Surrogate-model predictions

monoclinic HfO2, W on Hf's site next to interstitial Cr; ML-estimated HSE06 (remark: shallow levels aren't counted); E(+1/0) − E_VBM: 3.75 eV
4H-SiC, nearest-neighbor pair of a Ga_Si substitution and silver substituting for silicon; ML-predicted HSE06 (remark: shallow levels aren't counted); -3/-4 ionization level above the VBM: 3.01 eV